These calculated values have been blurred a little, so none is exact.

The approximate r2SCAN (VASP, relaxed, force limit: 0.01, spin orbit: False) result for the electron Schottky barrier shift ΔφBn of Sn for Si in plane 4 (site 1, with 4 Si as neighbours) at a contact of amorphous Zr0.50Si0.50 on Si, sample 2 is about -0.2 eV.
For the lowest energy found relative to the nearest-neighbour configuration for defects 4.83 Å apart in charge state 0 of a N_O-Nb_Sn pair in rutile O2Sn (#136), approximate r2SCAN meta-GGA yields about 0.62 eV.
Property: change in the band discontinuities ΔEv and ΔEc (In0.5Al0.5As minus InP); system: interfacial Ga occupying Al or In lattice sites in the In0.5Al0.5As/InP(001) heterostructure (0.72×10¹⁴ per cm²); approximate r2SCAN meta-GGA value: about 0.0 eV.
According to approximate HSE06 hybrid DFT, the (0 0 1) in-plane migration barrier for Hf migration by the interstitial mechanism in SiC (P63mc, 4H, charge 0) (remark: The lowest form's or the saddle's largest moves, in the smaller cell and then in HSE06, add up to over 0.8 Å, so HSE06's value is less sure) equals 1.99 eV.
Based on approximate r2SCAN meta-GGA, the E(0/2−) - E_VBM for an O_As-Zn_Ga pair in cubic AsGa (remark: the host may rearrange around O_As–Zn_Ga(-2); at or just beyond a band edge in HSE06) is estimated at about 1.54 eV.
For a P_Si-v_Hf pair in HfO4Si (#141) (remark: the host may rearrange around P_Si–v_Hf(+1); P_Si–v_Hf can rearrange into a lower defect), the metastable E_CBM - E(+/0) expected from approximate HSE06 hybrid DFT is 5.06 eV.
As for a Σ17(223) copper grain boundary with sulfur replacing the host atom at the roomy site, the grain boundary segregation energy per defect with approximate r2SCAN meta-GGA comes out at about -0.32 eV.
System: an orthorhombic PbBr2(001)/rhombohedral RbLaO2(10-14) junction; functional: approximate r2SCAN+rVV10 with HSE06 band edges; ΔEc (film relative to the substrate): -1.8 eV.
Approximate r2SCAN meta-GGA lowest energy found relative to the nearest-neighbour configuration for defects 2.95 Å apart in charge state 0 for Be on C's site next to O on C's site in C (Fd-3m): about 3.68 eV.
Approximate r2SCAN+rVV10 with HSE06 band edges | a cubic La2Hf2O7(110)/post-perovskite CaPtO3(110) junction | ΔEc (film relative to the substrate) | 2.04 eV
The value we adopt for the approximate r2SCAN meta-GGA migration energy barrier along the [0 0 1] direction of diffusion of the Ti_Sn-v_Sn complex in rutile O2Sn (-4 charge state) is 3.12 eV.
With the approximate HSE06 hybrid DFT functional, the site-energy difference ΔE (In0.5Al0.5As interior − In0.5Ga0.5As interior) for Te incorporated on the As sublattice at the In0.5Al0.5As-on-In0.5Ga0.5As(001) interface (1.44×10¹⁴ per cm²) works out to about 0.17 eV.
For a system consisting of the Zn0.4375Cd0.5625S0.25Te0.75/CdSe interface on a (001) GaSb substrate, the approximate HSE06 + SOC ΔEv (first layer relative to the second layer) is about 0.6 eV.
The pairing energy (neutral defects, energy released on pairing) obtained with approximate HSE06 hybrid DFT for Li on Zn's site next to Si on Ga's site in InGaZnO4 (P2/m, an ordered alloy) is 2.5 eV.
Approximate HSE06 hybrid DFT predicts the metastable E(3−/4−) - E_VBM for Hf vacancy in HfSiO4 (I41/amd) (remark: v_Hf(-4) may not be converged) to be about 2.4 eV.
The value we adopt for the approximate r2SCAN+rVV10 with HSE06 band edges ΔEv (film relative to the substrate) of a monoclinic Nb2O5(100)/aragonite-type LaBO3(011) junction is about -1.4 eV.
